- RhThAsO (P4/nmm): ML-r2SCAN unscreened plasma frequency 2.55 eV
- B2RuIr5 (I4/mmm): ML-r2SCAN unscreened plasma frequency 6.26 eV
- Y6RuCu5 (Cmmm): ML-r2SCAN unscreened plasma frequency 4.20 eV
- HfNi3Se4 (P-43m): ML-r2SCAN unscreened plasma frequency 1.59 eV
- Ba3Fe17CoSiSn (Imm2): ML-r2SCAN unscreened plasma frequency 2.44 eV
- RhNi8Nb3 (R3m): ML-r2SCAN unscreened plasma frequency 2.28 eV
- YbFe6Ge6 (P3m1): ML-r2SCAN unscreened plasma frequency 1.72 eV
- Sm6BS5 (C2/m): ML-r²SCAN+rVV10 unscreened plasma frequency 4.22 eV
- In3Ag2Ca2 (C2/m): ML-r2SCAN unscreened plasma frequency 4.79 eV
- Rh6Mn5P (Immm): ML-r2SCAN unscreened plasma frequency 2.93 eV
- AuInY (P-62m): ML-r2SCAN unscreened plasma frequency 3.24 eV
- Ge3Te4 (R-3m): ML-r2SCAN unscreened plasma frequency 4.12 eV
- Pd2IrTi3 (P4/mmm): ML-r2SCAN unscreened plasma frequency 4.21 eV
- BaSrGe3BiPt4 (P21/m): ML-r2SCAN unscreened plasma frequency 3.82 eV
- NaBe5Sn4 (Amm2): ML-r2SCAN unscreened plasma frequency 5.17 eV
- MnAg6Sb2 (P-62m): ML-r2SCAN unscreened plasma frequency 3.72 eV
- AuPd2RhMg4 (I4/mmm): ML-r2SCAN unscreened plasma frequency 5.91 eV
- ordered CsMg0.5Zn1.5F6 (R-3m): ML-r2SCAN unscreened plasma frequency 1.19 eV
- Ir2RuSr8 (C2/m): ML-r²SCAN+rVV10 unscreened plasma frequency 2.00 eV
- Hg4Pb4Cu (I4/mmm): ML-r²SCAN+rVV10, from the Fermi surface mean plasma frequency 6.27 eV
- ZnPdCu5 (P4/m): ML-r²SCAN, from the Fermi surface mean plasma frequency 7.08 eV
- InZn2Si (P2/m): ML-r2SCAN unscreened plasma frequency 7.62 eV
- Zn2Mg10Ba (Fmmm): ML-r2SCAN unscreened plasma frequency 4.33 eV
- Al2In2ScCa (P-3m1): ML-r2SCAN unscreened plasma frequency 4.29 eV
- RhMn5 (Cmmm): ML-r2SCAN unscreened plasma frequency 3.43 eV
- Mg2Zr6Co3Sn10Pd3 (Amm2): ML-r2SCAN unscreened plasma frequency 2.16 eV
- Ir5ScKGe2 (P4/mmm): ML-r2SCAN unscreened plasma frequency 3.88 eV
- ZrNb4Rh (F-43m): ML-r2SCAN unscreened plasma frequency 3.81 eV
- F2Zn4Sn (P1): ML-r2SCAN unscreened plasma frequency 3.37 eV
- Zr4Hf2CaC2N3 (P-6m2): ML-r²SCAN, from the Fermi surface mean plasma frequency 2.91 eV
- ZnV5Nb12Ta15 (P21/m): ML-r2SCAN unscreened plasma frequency 3.37 eV
- Ir2MnCoLa8 (P4/mmm): ML-r2SCAN unscreened plasma frequency 2.51 eV